Estimates, from a fitted model

For each compound: ML-estimated atomic volume [Å³]; ML-estimated hardness [GPa]
CuNb₅ 17.07 3.76
Al2GeO5 10.66 10.7
CuO₆Ta₂ 11.36 9.0
C₃IrO₃ 16.37 4.40
Ce₂Bi₀.₈Ga₀.₂O₂ 21.6 4.79
Na2SbSeO4F3 14.09 1.84
Ga₂O₄Yb (space group R3̄m, No. 166) 11.82 11.7